Estimates for ideal, clean interfaces

| Formula | Functional | Remark | Ideal work of separation [J m-2] |
|---|---|---|---|
| TiIr$_{3}$(110) grown on CoB(210) | ML-r²SCAN+rVV10 | - | 4.7 |
| ZnGeP$_{2}$(100) grown on NaCl(100) | ML-r²SCAN+rVV10 | - | 0.3 |
| Fm-3m DyH2(110) on Pnma YF3(010) | ML-r²SCAN+rVV10 | this method failed a lab check: work of separation | 0.8 |
| YOF(0001) grown on BeSe(110) | ML-r²SCAN+rVV10 | - | 0.5 |